monoclinic B12 H10 N4 O6 [C2/c, #15]; ML-HSE06; estimated band gap 5.4 eV
(110)-oriented orthorhombic K1 N1 O1 surface [Imm2, #44]; ML-r2SCAN; surface energy 0.2 J/m²